Machine-learning estimates, not calculations

Crystal, Space group, System, Method, Result
rutile GeO2, P42/mnm, C on O's site next to Si on Ge's site, ML-HSE, "E_bind for n-type limit, E_F = E_c (positive means attraction) -0.15 eV"
wurtzite BeO, -, "titanium–vacancy pair moving on the beryllium sublattice, q = 0", ML-HSE, migration barrier 2.29 eV